Rough figures, taken from calculations and perturbed at random

Calculations on Te on Sb's site next to Zn on Ga's site in zinc-blende GaSb (F-43m) with approximate HSE06 hybrid DFT yield a binding energy of the complex for Te_{Sb}^+1 + Zn_{Ga}^-1 → (Te_{Sb}–Zn_{Ga})^0 (energy released on pairing) of 0.49 eV.

Calculations on B on Si's site next to C on Si's site in β-Si3N4 (P63/m) with approximate HSE06 hybrid DFT yield a binding energy of the complex for B_{Si}^0 + C_{Si}^+1 → (B_{Si}–C_{Si})^+1 (energy released on pairing) of 0.72 eV.

With approximate HSE06 hybrid DFT, we obtain for chlorine substituting for sulfur neighboring a sulfur vacancy defect (ClS–VS) in 2H-molybdenum(IV) sulfide (P6_3/mmc, No. 194) a binding energy of the complex for Cl_{S}^0 + Vac_{S}^-1 → (Cl_{S}–Vac_{S})^-1 (energy released on pairing) of 0.75 eV.

With approximate HSE06 hybrid DFT, we obtain for lithium substituting for gallium neighboring silicon substituting for gallium (LiGa–SiGa) in monoclinic gallia a binding energy of the complex for neutral defects (energy released on pairing) of 3.8 eV.

Calculations on B on Si's site next to P on Si's site in HfSiO4 (I41/amd) with approximate HSE06 hybrid DFT yield a binding energy of the complex for B_{Si}^-1 + P_{Si}^-1 → (B_{Si}–P_{Si})^-2 (energy released on pairing) of -0.15 eV.

With approximate HSE06 hybrid DFT, we obtain for aluminum substituting for titanium neighboring an interstitial hydrogen atom (Al_{Ti}–H_{i}) in rutile titania (remark: sensitive to the host's soft mode) a binding energy of the complex for Al_{Ti}^0 + H_{i}^+1 → (Al_{Ti}–H_{i})^+1 (energy released on pairing) of 0.16 eV.

Calculations on C on O's site next to W on Hf's site in monoclinic HfO2 (P21/c) with approximate HSE06 hybrid DFT (remark: C_O–W_Hf can rearrange into a lower defect) yield a binding energy of the complex for C_{O}^-2 + W_{Hf}^+1 → (C_{O}–W_{Hf})^-1 (energy released on pairing) of 2.29 eV.

With approximate HSE06 hybrid DFT, we obtain for Al on Si's site next to F on C's site in 4H-SiC (P63mc) a binding energy of the complex for neutral defects (energy released on pairing) of 4.45 eV.

With approximate HSE06 hybrid DFT, we obtain for silicon substituting for indium neighboring a gallium vacancy defect (SiIn–VGa) in CuAu-type In0.5Ga0.5As (chemically ordered alloy) (remark: Si_In–v_Ga(0) may not be converged; Si_In–v_Ga can rearrange into a lower defect; v_Ga can rearrange into a lower defect) a binding energy of the complex for neutral defects (energy released on pairing) of 1.35 eV.

With approximate HSE06 hybrid DFT, we obtain for aluminum substituting for zinc neighboring lithium substituting for zinc (AlZn–LiZn) in zinc(II) oxide (remark: a level of Li_Zn(0) may be missing; Li_Zn probably holds its hole too weakly here) a binding energy of the complex for neutral defects (energy released on pairing) of 3.28 eV.

Calculations on strontium substituting for zirconium neighboring strontium substituting for zirconium (SrZr–SrZr) in monoclinic zirconium oxide with approximate HSE06 hybrid DFT yield a binding energy of the complex for Fermi energy at mid-gap (energy released on pairing) of -0.73 eV.

With approximate HSE06 hybrid DFT, we obtain for hafnium substituting for indium neighboring an oxygen self-interstitial (Hf_{In}–O_{i}) in indium gallium zinc oxide (P2/m, No. 10) (chemically ordered alloy) a binding energy of the complex for Fermi energy at mid-gap (energy released on pairing) of 0.02 eV.

With approximate HSE06 hybrid DFT, we obtain for P on Si's site next to interstitial O in α-quartz SiO2 (P3221) a binding energy of the complex for P_{Si}^+1 + O_{i}^-1 → (P_{Si}–O_{i})^0 (energy released on pairing) of 2.3 eV.

Calculations on gallium substituting for hafnium neighboring yttrium substituting for zirconium (GaHf–YZr) in ordered Hf0.5Zr0.5O2 (Pc, No. 7) (chemically ordered alloy) with approximate HSE06 hybrid DFT yield a binding energy of the complex for Ga_{Hf}^-1 + Y_{Zr}^-1 → (Ga_{Hf}–Y_{Zr})^-2 (energy released on pairing) of -0.06 eV.

Calculations on indium substituting for gallium neighboring sulfur substituting for arsenic (InGa–SAs) in gallium(III) arsenide with approximate HSE06 hybrid DFT yield a binding energy of the complex for In_{Ga}^0 + S_{As}^+1 → (In_{Ga}–S_{As})^+1 (energy released on pairing) of 0.05 eV.

With approximate HSE06 hybrid DFT, we obtain for a beryllium–oxygen divacancy (VBe–VO) in wurtzite beryllia (P6_3mc, No. 186) a binding energy of the complex for Vac_{Be}^-2 + Vac_{O}^0 → (Vac_{Be}–Vac_{O})^-2 (energy released on pairing) of 0.59 eV.